Rough figures, taken from calculations and perturbed at random

formula & symmetry & case & theory & remark & result \\
\hline
MgO & Fm-3m & B migration by the interstitial mechanism, rock-salt, charge +3 & approximate r2SCAN & - & migration enthalpy (in all three dimensions) 3.1 eV \\
wurtzite AlN & - & S_N-V_N complex & approximate HSE06 & S_N–v_N(+4) may not be converged & (+4/+3) level measured from the valence band maximum 0.19 eV \\
wurtzite BeO & - & complex of a B atom occupying a Be site and the O vacancy & approximate HSE06 & B_Be–v_O can rearrange into a lower defect & (+1/-1) level measured from the valence band maximum 6.98 eV \\
c-Si & - & N on Si's site next to Se on Si's site & approximate HSE06 & - & +1/0 level relative to the VBM 0.93 eV \\
low quartz (SiO2) & - & one Zr atom in place of a host Si atom with Sn substituting for Si as its nearest neighbour & approximate HSE06 & - & energy gain upon Sn_Si(0) + Zr_Si(0) → Sn_Si–Zr_Si(0) 0.08 eV \\
wurtzite GaN & - & nearest-neighbor pair of an extra, interstitial H atom and an Al atom occupying a Ga site & approximate HSE06 & - & binding energy with the Fermi level at mid-gap 0.03 eV \\
germanium & - & In on Ge's site next to interstitial H & approximate HSE06 & - & Fermi-level-dependent binding energy at the conduction band's bottom -0.2 eV \\
zircon, ZrSiO4 & - & F_i(+1) & approximate r2SCAN & At the highest saddle the closed shell isn't the lowest electronic state & migration barrier (along [0 1 0]) 0.98 eV \\
alpha-SnO & P4/nmm & N at a site normally held by O with the Ga_Sn substitutional defect as its nearest neighbour & approximate HSE06 & - & neutral-state association energy 0.56 eV \\
YOF & - & interstitial Zr atom [+2], rhombohedral, unpaired electrons: 2 & approximate r2SCAN & In r2SCAN the search met a form with two or more host atoms on other elements' sites, 4.4 eV under the path's top; If the spin changes on the way, to 0 unpaired electrons, the barrier in r2SCAN could be as low as 4.44 eV; If the spin changes on the way, to 0 unpaired electrons, the barrier in HSE06 could be as low as 4.43 eV & diffusion barrier (within the (0 0 1) plane) 4.39 eV \\
ZnTe & - & In_Zn–V_Zn complex carrying total charge -1, zinc-blende & approximate r2SCAN & - & rate-limiting migration barrier (in all three dimensions) 1.44 eV \\
Si2N2O & Cmc21 & interstitially diffusing Cu in charge state +1, orthorhombic & approximate r2SCAN & - & migration barrier (along [0 0 1]) 0.45 eV \\
zinc-blende GaAs & F-43m & Te at an As site beside a S atom occupying an As site & approximate HSE06 & the host may rearrange around S_As–Te_As(0) & thermodynamic charge transition level (+2/0) from the valence band 1.04 eV \\
monoclinic HfO2 & P21/c & Y on Hf's site next to interstitial Cu & approximate HSE06 & - & 0/-2 thermodynamic level (from VBM) 5.18 eV \\
cubic InP & F-43m & Mg on In's site next to Zn on In's site & approximate HSE06 & - & complex binding energy with E_F at the conduction band's bottom -0.03 eV \\
4H-SiC & - & Sc on the Si sublattice next to a single O interstitial & approximate HSE06 & - & location of ε(0/-1) above the valence band edge 0.8 eV \\
InGaZnO4 & P2/m & complex of substitutional Zn on the Ga sublattice and the In vacancy, an ordered alloy & approximate HSE06 & Zn_Ga–v_In(+1) can rearrange into a lower defect; the host may rearrange around Zn_Ga–v_In(+1); a lower state of Zn_Ga–v_In(+1) may be missing; Zn_Ga–v_In can rearrange into a lower defect; the host may rearrange around v_In(0) & binding energy associated with Zn_Ga(+1) + v_In(0) → Zn_Ga–v_In(+1) 1.33 eV \\
monoclinic ZrO2 & - & Cl occupying one O site immediately neighbouring one Sr atom in place of a host Zr atom & approximate HSE06 & - & pair binding energy for a Fermi level at mid-gap 1.22 eV \\
fluorite CaF2 & - & O on F's site next to interstitial F & approximate HSE06 & the host may rearrange around O_F(+1) & binding energy (positive if they attract) (O_F(+1) + F_i(-1) → O_F–F_i(0)) 1.79 eV \\
tetragonal SrTiO3 & - & Sc on Ti's site next to a vacancy of Sr & approximate HSE06 & sensitive to the host's soft mode; the perfect host can distort, which the reference lacks & binding energy (Fermi level at the conduction band's bottom) -0.11 eV \\
α-Al2O3 & - & Ti occupying one Al site paired with substitutional Ge on the Al site at nearest-neighbour distance & approximate HSE06 & - & binding energy (positive if they attract) (Ge_Al(-1) + Ti_Al(0) → Ge_Al–Ti_Al(-1)) 0.07 eV \\
LiTaO3 & R3c & +4 state of Zr interstitial, rhombohedral & approximate r2SCAN & The r2SCAN search in the smaller supercell gave a path whose top lies 0.2 eV above this path's highest saddle in that same cell; In r2SCAN the search met a form with two or more host atoms on other elements' sites, 1.7 eV under the path's top & migration barrier (in all three dimensions) 4.47 eV \\
diamond (C) & - & B at a site normally held by C and B occupying one C site side by side & approximate HSE06 & - & fixed-charge binding energy for B_C(-1) + B_C(-1) + h⁺ → B_C–B_C(-1) 0.29 eV \\
β-Ga2O3 & - & Al_Ga-V_Ga pair & approximate HSE06 & Al_Ga–v_Ga can rearrange into a lower defect; v_Ga can rearrange into a lower defect & binding energy (positive if they attract) (Al_Ga(0) + v_Ga(0) → Al_Ga–v_Ga(0)) -0.03 eV \\
tetragonal GeO2 & - & vacancy of O next to a vacancy of O & approximate HSE06 & - & +1/0 level, VBM-referenced 2.82 eV \\
zinc-blende SiGe & F-43m & single B atom replacing Si as a nearest neighbour of P at a site normally held by Si, an ordered alloy & approximate HSE06 & B_Si–P_Si(0) can rearrange into a lower defect; B_Si(-1) can rearrange into a lower defect; P_Si(+1) can rearrange into a lower defect & binding energy, neutral complex from neutral partners 1.62 eV \\
nickel & - & vacancy-mediated vanadium diffusion on the Ni sublattice & approximate r2SCAN & - & migration barrier for 3D percolation 0.92 eV \\
rutile TiO2 & P42/mnm & complex of substitutional Ga on the Ti sublattice and a vacancy on the O site & approximate HSE06 & sensitive to the host's soft mode & energy released by the reaction Ga_Ti(-1) + v_O(+2) → Ga_Ti–v_O(+1) 0.43 eV \\
bulk hexagonal BN & - & C on B's site next to O on N's site & approximate HSE06 & - & stabilization energy of the pair in C_B(0) + O_N(0) → C_B–O_N(0) 1.52 eV \\
AlAs & F-43m & interstitial In carrying total charge +3, zinc-blende & approximate HSE06 & - & kinetic barrier to long-range diffusion (in all three dimensions) 1.58 eV \\
HfZrO4 & Pc & Ta_Hf substitutional defect and an extra H atom between lattice sites side by side, an ordered alloy & approximate HSE06 & - & 0/-1 ionization level above the VBM 5.17 eV \\
2H-MoS2 & - & V_S defect and an interstitial H atom on neighbouring sites & approximate HSE06 & - & Fermi-level-dependent binding energy at the conduction band's bottom 1.55 eV \\